These calculated values have been blurred a little, so none is exact.

Property: Ec(HfSeS) - Ec(WSeTe); system: a HfSeS/WSeTe van der Waals heterostructure (remark: unreliable, as it has next to no gap); approximate r2SCAN+rVV10 with HSE06 band edges value: about -1.60 eV.
For the Ec(HfS3) - Ec(BiOI) for a HfS3/BiOI van der Waals heterostructure, the approximate r2SCAN+rVV10 with HSE06 band edges value is 0.59 eV.
With exchange and correlation described by approximate r2SCAN+rVV10 with HSE06 band edges, the Ev(Sr2NI) - Ev(GaP) for rhombohedral Sr2NI(0001) on top of cubic GaP(111)B is about -1.56 eV.
Within approximate dielectric-dependent hybrid + SOC, the Ec(Ba0.5Pb0.5TiO3) - Ec(KNbO3) for the KNbO3/Pb0.5Ba0.5TiO3 heterojunction, pseudomorphic on Ba0.5Pb0.5TiO3(001) (remark: this method failed a lab check: barrier for electrons) comes to 0.70 eV.
We report the approximate r2SCAN meta-GGA free energy of solute segregation to grain boundaries for a solid solution of sodium in ruthenium at a temperature of 800 K as about -0.8 eV.
The entry for In0.75Al0.25As0.8125P0.1875/InP on InP(001) records the approximate HSE06 + SOC Ev(In0.75Al0.25As0.8125P0.1875) - Ev(InP) as 0.3 eV.
Within the approximate HSE06 hybrid DFT approximation, the E_bind for neutral pair from neutral constituents (positive = bound) for Se on Si's site next to interstitial Ni in diamond cubic Si (Fd-3m) takes the value about -0.17 eV.
For hexagonal YSi2(11-20) on top of cubic Ta(111), the approximate r2SCAN+rVV10 work per unit area to separate the interface into two free surfaces is 3.82 J/m^2.
Estimated Ev(Si0.5Ge0.5) - Ev(Si0.9375Sn0.0625) for the Ge0.5Si0.5/Sn0.0625Si0.9375 heterojunction, pseudomorphic on Si0.5Ge0.5(001) (approximate HSE06 + SOC): about 0.19 eV.
For a W0.5Mo0.5Te2/MoS2 van der Waals heterostructure, the approximate r2SCAN+rVV10 with HSE06 band edges Ec(Mo0.5W0.5Te2) - Ec(MoS2) is 0.39 eV.
For diffusion of As-site P via As vacancies in AlAs (q=+1) (remark: The lowest form's or the saddle's largest moves, in the smaller cell and then in HSE06, add up to over 0.8 Å, so HSE06's value is less sure), approximate HSE06 hybrid DFT gives the highest saddle-point energy for solute jumps as 3.48 eV.
We consider Mg in place of Ge or Si at the interface of Si on Si0.75Ge0.25(001) (1.66×10¹⁴ per cm²) (remark: the alloy is an ordered stand-in), for which the approximate HSE06 hybrid DFT solute energy measured from the principal interface site (substitutional for Si, third Si0.75Ge0.25 atomic plane) is 0.0 eV.
Entry for the Sr(Hf)–Lu(Hf) center in baddeleyite-type HfO2 (remark: the host may rearrange around Lu_Hf–Sr_Hf(0); the host may rearrange around Sr_Hf(+1)): approximate PBE0 E_bind for (Lu(Hf)–Sr(Hf))⁰ formed from Lu(Hf)¹⁻ + Sr(Hf)¹⁺ (positive = bound) = about 0.6 eV.
Density functional theory with approximate r2SCAN meta-GGA puts the barrier to long-range migration in three dimensions for diffusion of interstitial N in corundum Al2O3 (R-3c, q=+3) (remark: r2SCAN's barrier changed by +0.36 eV from the smaller supercell to the larger, so it may not be converged in the cell's size) at 3.44 eV.
For a system consisting of Ge on In's site next to W on In's site in bixbyite In2O3 (Ia-3), the approximate r2SCAN meta-GGA lowest energy found at a separation of 5.08 Å relative to the nearest-neighbor pair (charge state +4) is 0.31 eV.
Q: What is the approximate PBE0 E_bind for (Ca(Hf)–Ti(Hf))³⁻ formed from Ca(Hf)²⁻ + Ti(Hf)¹⁻ (positive = bound) for the Ti(Hf)–Ca(Hf) center in monoclinic HfO2 (P2_1/c)? A: about 0.03 eV.
